Predictions of a model fitted to DFT for materials that may not exist.

ReRu3 (space group #194)
functional: ML-r2SCAN meta-GGA
shear modulus of elasticity: 218 GPa

Nb2Sc2Si2SrY (space group #59)
functional: ML-r2SCAN meta-GGA
shear modulus of elasticity: 40.0 GPa